Estimated by a model fitted to DFT

zinc-blende CdTe, diffusing N interstitials in the -1 charge state | ML-r2SCAN | kinetic barrier to long-range diffusion: 0.93 eV
CaF2 in Fm-3m, N migration by the interstitial mechanism, fluorite-type, charge +3 | estimated r2SCAN | migration energy: 1.02 eV
HfO2, interstitially diffusing Co in charge state +3, monoclinic | estimated r2SCAN | activation energy for migration: 3.69 eV
SiC, diffusing Ni interstitials carrying total charge +2, 3C | ML-estimated HSE06 | migration energy: 2.88 eV
Si2N2O, +3 state of Cl_N–V_N pair, orthorhombic | estimated HSE06 | migration barrier: 4.64 eV
rhombohedral LiTaO3, Br interstitial carrying total charge +3 | surrogate HSE06 | hopping barrier for long-range diffusion: 1.85 eV
TiN in Fm-3m, Cd migration by the vacancy mechanism, rock-salt, on Ti's site, paired with a vacancy of Ti | ML-predicted r2SCAN | long-range migration barrier: 3.25 eV
AlAs in F-43m, vanadium migration by the interstitial mechanism, zinc-blende, charge 0 | ML-predicted DFT-HSE06 | migration barrier: 1.62 eV
ZrSiO4, As_int carrying total charge -1, zircon-type | surrogate r2SCAN | long-range migration barrier: 0.7 eV
BeO in P63mc, interstitial Re atom carrying total charge +3, wurtzite | ML-estimated r2SCAN | kinetic barrier to long-range diffusion: 2.56 eV
TiO2, +6 state of Se_int, rutile | ML-r2SCAN | kinetic barrier to long-range diffusion: 1.14 eV
YF3 in Pnma, arsenic migration by the interstitial mechanism, orthorhombic, charge -1 | ML-r2SCAN | diffusion barrier: 0.58 eV
ZrN, substitutional Cr on the Zr sublattice diffusing with a Zr vacancy, rock-salt | ML-r2SCAN | migration enthalpy: 3.71 eV
C, Cu atom at an interstitial site carrying total charge -1, diamond-cubic | ML-r2SCAN | long-range migration barrier: 1.9 eV
In2O3, Mo on interstitial sites carrying total charge +3, bixbyite | ML-predicted HSE06 | migration barrier: 1.77 eV
ZrO2 in P42/nmc, interstitial He atoms in the 0 charge state, tetragonal | ML-r2SCAN | activation energy for migration: 1.23 eV
MgO, Br_O–V_O pair with charge +1, rock-salt | ML-r2SCAN | migration barrier: 4.53 eV
wurtzite AlN, Ag on the Al site paired with a Al vacancy in the -5 charge state | ML-estimated r2SCAN | migration enthalpy: 2.32 eV
θ-Al2O3, +2 state of Se in interstitial configuration | ML-r2SCAN | long-range migration barrier: 0.65 eV
SnO2, interstitial Mo atoms with charge +4, rutile | ML-predicted r2SCAN | migration barrier: 1.37 eV
BN, interstitial Re atom [+1], zinc-blende | ML-r2SCAN | activation energy for migration: 2.39 eV
bixbyite Y2O3, interstitial S atoms in the +2 charge state | estimated HSE06 | long-range migration barrier: 1.75 eV
Sc2O3 in Ia-3, mobile interstitial Ge carrying total charge -2, bixbyite | estimated r2SCAN | hopping barrier for long-range diffusion: 1.61 eV
GaSb in F-43m, interstitial Pt diffusion, zinc-blende, charge 0 | ML-estimated HSE06 | migration energy: 0.54 eV
Si, Re_Si bound to a nearest-neighbour Si vacancy, q = 0, diamond-cubic | ML-r2SCAN | migration energy: 1.84 eV
bulk 2H-WS2, Si_i, q = 0 | ML-estimated r2SCAN | migration barrier: 0.96 eV
SnO in P4/nmm, interstitial Fe atom carrying total charge +2, tetragonal | ML-HSE06 | kinetic barrier to long-range diffusion: 0.64 eV
ZnTe in F-43m, P interstitial in the 0 charge state, zinc-blende | surrogate r2SCAN | diffusion barrier: 0.53 eV
Ga2O3, interstitial Te atoms, q = 0, β-phase | estimated r2SCAN | migration enthalpy: 0.36 eV
In0.5Ga0.5As, with In and Ga in alternate (001) planes (the real alloy is mostly random), interstitial Hf atoms [+2] | ML-predicted r2SCAN | long-range migration barrier: 1.16 eV
LaAlO3 in R-3c, B in interstitial configuration [-1], rhombohedral | surrogate HSE06 | migration energy: 1.85 eV
MoS2, interstitial P, q = +1, bulk 2H | ML-predicted HSE06 | migration barrier: 0.87 eV